formula & space group & system & functional & remark & result \\
\hline
β-Al1.25In0.5Ga0.25O3/β-Al0.5Ga1.5O3 heterojunction, (010) orientation, at the in-plane lattice constant of β-AlGaO3 & - & - & an ML model of a dielectric-dependent hybrid+SOC & this method failed a lab check & VBM of the first layer relative to the second layer -0.16 eV \\
Mo6IrAu & Pm-3 & (221) slab & ML-r²SCAN & - & E_surf 2.89 J/m² \\
Al5O6(LuO3) & Cmc21 & - & ML-B3LYP & without LO-TO splitting & maximum zone-center phonon frequency (no LO-TO splitting) 995 cm⁻¹ \\
TlCl3 & Pnnm & - & ML-r2SCAN+rVV10 & - & shear modulus G 9.8 GPa \\
Sr2Y2TeS3 & R3m & - & ML-r²SCAN & - & predicted energy band gap 0.00 eV \\
Ba3Nb2Te2O13 & P1 & - & ML-HSE06 & - & electronic contribution to the dielectric constant 3.99 \\
MnCuRhAs & F-43m & - & ML-r²SCAN & - & predicted energy band gap 0.00 eV \\
vanadium phosphide (10-10) (P63/mmc) on beryllium selenide (110) (F-43m) & - & - & ML-r2SCAN+rVV10 with HSE06 band edges & this method failed a lab check & Schottky barrier to the conduction band 1.55 eV \\